Estimated by a model fitted to DFT

{"compound": "Fm-3m Ni(111) on Fm-3m KH(100)", "method": "estimated r²SCAN+rVV10", "remark": "this method failed a lab check: work of separation", "work of separation [J/m²]": 0.79}
{"compound": "ScTe (10-13) (P6_3/mmc)/Fe3Al (111) (Fm-3m) stack", "method": "estimated r²SCAN+rVV10", "work of separation [J/m²]": 2.52}
{"compound": "Pmmn RuB2(100) on P42/mnm ZnF2(100)", "method": "estimated r²SCAN+rVV10", "remark": "this method failed a lab check: work of separation", "work of separation [J/m²]": 1.29}
{"compound": "Hf (10-11) (P6_3/mmc)/ZrTe3 (001) (P2_1/m) stack", "method": "estimated r²SCAN+rVV10", "work of separation [J/m²]": 2.3}
{"compound": "TeO2 (110) (P4_12_12)/AgCuS (001) (Cmcm) stack", "method": "estimated r²SCAN+rVV10", "work of separation [J/m²]": 0.8}
{"compound": "Fm-3m TaN(100) on R-3m CuInO2(11-20)", "method": "estimated r²SCAN+rVV10", "remark": "this method failed a lab check: work of separation", "work of separation [J/m²]": 1.97}
{"compound": "Ca3GeO (110) (Imma)/InGaO3 (0001) (P6_3/mmc) stack", "method": "estimated r²SCAN+rVV10", "work of separation [J/m²]": 2.08}
{"compound": "NbTe4 (100) (P4/mcc)/SnO2 (100) (P4_2/mnm) stack", "method": "estimated r²SCAN+rVV10", "remark": "this method failed a lab check: work of separation", "work of separation [J/m²]": 0.46}
{"compound": "NiGe (011) (Pnma)/AlInN2 (010) (Pmc2_1) [wurtzite (10-10)] stack", "method": "estimated r²SCAN+rVV10", "remark": "this method failed a lab check: work of separation", "work of separation [J/m²]": 2.67}
{"compound": "P63/mmc C(0001) on Pm-3m TbZn(110)", "method": "estimated r²SCAN+rVV10", "work of separation [J/m²]": 1.09}
{"compound": "R-3c GaBO3(10-14) on Fm-3m RbCl(100)", "method": "estimated r²SCAN+rVV10", "work of separation [J/m²]": 0.42}
{"compound": "Ir2P (110) (Fm-3m)/Ca3GeO (121) (Imma) stack", "method": "estimated r²SCAN+rVV10", "remark": "this method failed a lab check: work of separation", "work of separation [J/m²]": 2.09}
{"compound": "Co (0001) (P6_3/mmc)/AlO2H (100) (Pnma) stack", "method": "estimated r²SCAN+rVV10", "remark": "this method failed a lab check: work of separation", "work of separation [J/m²]": 0.52}
{"compound": "Li (110) in contact with TiAl-terminated antiperovskite-type Ti3AlN (111)", "method": "estimated r²SCAN+rVV10", "remark": "this method has passed no lab check, and failed one on pairs that react", "work of separation [J/m²]": 1.85}
{"compound": "Zn2SnO4 (010) (Imma) [spinel (110)]/CdSnAs2 (110) (I-42d) stack", "method": "estimated r²SCAN+rVV10", "work of separation [J/m²]": 1.58}
{"compound": "RhTe (10-10) (P6_3/mmc)/CoGe2 (201) (Cmce) stack", "method": "estimated r²SCAN+rVV10", "work of separation [J/m²]": 1.33}